Approximate values from a learned model for known or invented materials

With ML-DFT-r2SCAN, we obtain for rhombohedral Al5Ba2Ca3Cu15Ga2Si3 (space group R3m) a rigidity modulus of 42 GPa.
With ML-DFT-r2SCAN, we obtain for a (0001)-oriented surface of trigonal N2Sr3 (space group P-3m1) an IP of 2.1 eV.
Calculations on orthorhombic IrLa8SbSe6 (space group Pmn21) with ML-r2SCAN+rVV10 yield a plasma frequency ωp of 2.1 eV.
Calculations on lanthanum oxyorthosilicate (100) covered by ScNiBi(110), coincidence cell 2 with ML-r2SCAN+rVV10 (remark: this method failed a lab check) yield a separation work of 1.1 J/m².
Calculations on a Mg vacancy in tetragonal Hg2Mg2Te5Zn (space group I-4m2) (at the chemical potential limit most favorable to the defect) with ML-r2SCAN+rVV10 with HSE06 band edges (remark: further charges may be stable) yield a formation energy with the Fermi level at midgap of 1.0 eV.
Calculations on trigonal Cl6CuTl2V (space group P-3m1) with ML-r2SCAN+U+rVV10 yield an average electron effective mass of 3 m_0.
With ML-r2SCAN+D3, we obtain for non-crystalline Se0.74Ga0.16S0.1 (remark: a learned potential made the glass) an estimated gap without tail states of 1.3 eV.
Calculations on rhombohedral CoMoO6Zn2 (space group R3) with ML-r2SCAN+U yield an effective mass of a hole (m*h) of 4 m_0.